Estimates from a network trained on simulations for materials that may not exist (not calculations):

| Crystal | Space group | Case | Functional | Remark | Result |
|---|---|---|---|---|---|
| Cd0.5Mg0.5Se0.75Te0.25–ZnTe heterointerface on a (001) GaAs substrate | - | - | ML-HSE06+SOC | this method failed a lab check | VBO (Cd0.5Mg0.5Se0.75Te0.25 − ZnTe) -0.89 eV |
| Sr3(BO3)As | P63/mmc | - | ML-r2SCAN | - | electronic part of the relative permittivity (ε_el) 4.52 |
| orthorhombic V6Si5 (010) grown on 4H-CdBr2 (0001) [4H polytype] | - | - | ML-r2SCAN+rVV10 | this method failed a lab check | work per unit area to separate the interface into two free surfaces 0.36 J/m2 |
| Ba2B4Se13 | P21/c | interchange of one B atom and one Ba atom, charge: 0 | ML-r2SCAN | - | defect formation energy E_form of a closely spaced antisite pair 3.78 eV |
| La6SbAs2Te3 | C2/m | - | ML-HSE06 | - | predicted bandgap energy 0.00 eV |
| Ba3Ag2Se4 | C2/m | - | ML-r2SCAN+rVV10 | without LO-TO splitting | highest-frequency Γ mode without LO–TO splitting 163 cm^-1 |
| Cd2SiO4 (cadmium orthosilicate) | I-42d | interchange of one Si atom and one Cd atom, charge: 0 | ML-r2SCAN | - | defect formation energy E_form of a closely spaced antisite pair 3.98 eV |
| Hg2IrF8 | C2/m | - | ML-r2SCAN | - | hole eff. mass 8.7 m₀ |
| ZrTi4NbPd2 | Cmce | - | ML-r2SCAN | - | compression modulus 140 GPa |
| In0.6875Ga0.3125As0.75P0.25–GaP heterointerface on a (001) GaAs substrate | - | - | ML-HSE06+SOC | this method failed a lab check | CBO (GaP − In0.6875Ga0.3125As0.75P0.25) 0.42 eV |
| CuGa3Se4 | I422 | - | ML-r2SCAN | - | compression modulus 51.1 GPa |
| NaLaFeWO6 | P21 | neutral Fe vacancy, Fe-rich | ML-r2SCAN | - | E_form 1.58 eV |